According to ML-r2SCAN, the (100) surface of TeO2 (space group Aea2) has a surface energy of 0.39 J/m2.
According to ML-r2SCAN, amorphous Fe64P18Si13B5 (remark: a learned potential made the glass) has a formation energy of -0.12 eV/atom.